Neural-network predictions:

Sr2YTaO6 (P21/c), Pd on Ta's site, in the growth that favours it most / ML-r²SCAN with HSE06 band edges (remark: further charges may be stable) / formation energy in the -1 charge state with the Fermi level at the valence band maximum 3.43 eV
CaAg₂S₂ (P3̄m1, No. 164), As_S defect, in the growth regime where the defect forms most readily / ML-r²SCAN with HSE06 band edges (remark: further charges may be stable) / formation energy in the -1 charge state with the Fermi level at the valence band maximum 2.53 eV
Na₅Nd₄Si₄O₁₆F (I4̄, No. 82), Hᵢ defect, in the growth regime where the defect forms most readily / ML-r²SCAN with HSE06 band edges (remark: further charges may be stable) / formation energy in the -1 charge state with the Fermi level at the valence band maximum 6.28 eV
Sn₂O(SO₄) (tin(II) oxysulfate) (P4̄2₁c, No. 114), Hᵢ defect, in the growth regime where the defect forms most readily / ML-r²SCAN with HSE06 band edges (remark: further charges may be stable) / formation energy in the -1 charge state with the Fermi level at the valence band maximum 4.24 eV
GaS (P-6m2), interstitial H, in the growth that favours it most / ML-r²SCAN+rVV10 with HSE06 band edges (remark: further charges may be stable) / formation energy in the -1 charge state with the Fermi level at the valence band maximum 3.20 eV
Ca2LaVO6 (Pc), Si on V's site, in the growth that favours it most / ML-r²SCAN with HSE06 band edges (remark: further charges may be stable) / formation energy in the -1 charge state with the Fermi level at the valence band maximum 3.11 eV
Ag₄CdSi₂S₇ (Cc, No. 9), In_Cd defect, in the growth regime where the defect forms most readily / ML-r²SCAN with HSE06 band edges (remark: further charges may be stable) / formation energy in the -1 charge state with the Fermi level at the valence band maximum 2.75 eV
Li₂TaNbO₆ (R3, No. 146), Hᵢ defect, in the growth regime where the defect forms most readily / ML-r²SCAN with HSE06 band edges (remark: further charges may be stable) / formation energy in the -1 charge state with the Fermi level at the valence band maximum 6.26 eV
YZnPO (R3̄m, No. 166), Hᵢ defect, in the growth regime where the defect forms most readily / ML-r²SCAN with HSE06 band edges (remark: further charges may be stable) / formation energy in the -1 charge state with the Fermi level at the valence band maximum 2.12 eV
Sr₄Hf₃GeO₁₂ (P1̄, No. 2), Y_Sr defect, in the growth regime where the defect forms most readily / ML-r²SCAN with HSE06 band edges (remark: further charges may be stable) / formation energy in the -1 charge state with the Fermi level at the valence band maximum 7.63 eV
LiPO₃ (lithium metaphosphate) (R3̄, No. 148), Oᵢ defect, in the growth regime where the defect forms most readily / ML-r²SCAN with HSE06 band edges (remark: further charges may be stable) / formation energy in the -1 charge state with the Fermi level at the valence band maximum 7.75 eV
MgGa₂SiO₆ (P1̄, No. 2), V_Ga defect, in the growth regime where the defect forms most readily / ML-r²SCAN with HSE06 band edges (remark: further charges may be stable) / formation energy in the -1 charge state with the Fermi level at the valence band maximum 7.25 eV
FeGaO₂ (R3̄m, No. 166), H_O defect, in the growth regime where the defect forms most readily / ML-r²SCAN with HSE06 band edges (remark: further charges may be stable) / formation energy in the -1 charge state with the Fermi level at the valence band maximum 2.25 eV
SrBi₂O₄ (C2/c, No. 15), Sr_Bi defect, in the growth regime where the defect forms most readily / ML-r²SCAN with HSE06 band edges (remark: further charges may be stable) / formation energy in the -1 charge state with the Fermi level at the valence band maximum 3.02 eV
PbPr₂Si₂S₈ (Cc, No. 9), V_Si defect, in the growth regime where the defect forms most readily / ML-r²SCAN with HSE06 band edges (remark: further charges may be stable) / formation energy in the -1 charge state with the Fermi level at the valence band maximum 3.49 eV
RaAg₂SnTe₄ (I222, No. 23), Hᵢ defect, in the growth regime where the defect forms most readily / ML-r²SCAN+rVV10 with HSE06 band edges (remark: further charges may be stable) / formation energy in the -1 charge state with the Fermi level at the valence band maximum 1.73 eV
Zn₂MoO₄(SeO₃)₂ (P2₁/c, No. 14), V_Zn defect, in the growth regime where the defect forms most readily / ML-r²SCAN+rVV10 with HSE06 band edges (remark: further charges may be stable) / formation energy in the -1 charge state with the Fermi level at the valence band maximum 4.82 eV
Ba2GeTe2Se2 (P21/m), Pd on Ge's site, in the growth that favours it most / ML-r²SCAN+rVV10 with HSE06 band edges (remark: further charges may be stable) / formation energy in the -1 charge state with the Fermi level at the valence band maximum 2.39 eV
MgZn3Hg2S6 (Pna21), Al on Zn's site, in the growth that favours it most / ML-r²SCAN+rVV10 with HSE06 band edges (remark: further charges may be stable) / formation energy in the -1 charge state with the Fermi level at the valence band maximum 3.77 eV
SrCaSn (Pnma, No. 62), V_Ca defect, in the growth regime where the defect forms most readily / ML-r²SCAN with HSE06 band edges (remark: further charges may be stable) / formation energy in the -1 charge state with the Fermi level at the valence band maximum 1.79 eV
CuGaSeTe (I2₁2₁2₁, No. 24), Bi_Te defect, in the growth regime where the defect forms most readily / ML-r²SCAN with HSE06 band edges (remark: further charges may be stable) / formation energy in the -1 charge state with the Fermi level at the valence band maximum 1.63 eV
Cu₂HgGeS₄ (Pmn2₁, No. 31), F_S defect, in the growth regime where the defect forms most readily / ML-r²SCAN with HSE06 band edges (remark: further charges may be stable) / formation energy in the -1 charge state with the Fermi level at the valence band maximum 2.33 eV
In3AlSb4 (P-43m), Mg on In's site, in the growth that favours it most / ML-r²SCAN+rVV10 with HSE06 band edges (remark: further charges may be stable) / formation energy in the -1 charge state with the Fermi level at the valence band maximum 0.74 eV
Sr₆Y₂Al₄O₁₅ (C2, No. 5), substitutional vanadium on the Al site, in the growth regime where the defect forms most readily / ML-r²SCAN with HSE06 band edges (remark: further charges may be stable) / formation energy in the -1 charge state with the Fermi level at the valence band maximum 5.30 eV
Ba₃As₁₄ (P2₁/c, No. 14), Te_As defect, in the growth regime where the defect forms most readily / ML-r²SCAN+rVV10 with HSE06 band edges (remark: further charges may be stable) / formation energy in the -1 charge state with the Fermi level at the valence band maximum 2.90 eV
Zn3Tm2Se6 (R3), Se on Tm's site, in the growth that favours it most / ML-r²SCAN+rVV10 with HSE06 band edges (remark: further charges may be stable) / formation energy in the -1 charge state with the Fermi level at the valence band maximum 2.67 eV
ZnNiO₃ (P6₃/mmc, No. 194), Hᵢ defect, in the growth regime where the defect forms most readily / ML-r²SCAN with HSE06 band edges (remark: further charges may be stable) / formation energy in the -1 charge state with the Fermi level at the valence band maximum 3.53 eV
Ca₂BiF (P2₁/c, No. 14), Hᵢ defect, in the growth regime where the defect forms most readily / ML-r²SCAN+rVV10 with HSE06 band edges (remark: further charges may be stable) / formation energy in the -1 charge state with the Fermi level at the valence band maximum 1.69 eV
Ca₂InIrO₆ (P2₁/c, No. 14), C_O defect, in the growth regime where the defect forms most readily / ML-r²SCAN with HSE06 band edges (remark: further charges may be stable) / formation energy in the -1 charge state with the Fermi level at the valence band maximum 7.33 eV
HgZn₃Te₄ (Pmn2₁, No. 31), Te_Zn defect, in the growth regime where the defect forms most readily / ML-r²SCAN+rVV10 with HSE06 band edges (remark: further charges may be stable) / formation energy in the -1 charge state with the Fermi level at the valence band maximum 2.79 eV
BPS4 (I222), Ge on B's site, in the growth that favours it most / ML-r²SCAN+rVV10 with HSE06 band edges (remark: further charges may be stable) / formation energy in the -1 charge state with the Fermi level at the valence band maximum 3.30 eV
Zn₂Ge₂SbP₃ (C2, No. 5), Hᵢ defect, in the growth regime where the defect forms most readily / ML-r²SCAN with HSE06 band edges (remark: further charges may be stable) / formation energy in the -1 charge state with the Fermi level at the valence band maximum 2.65 eV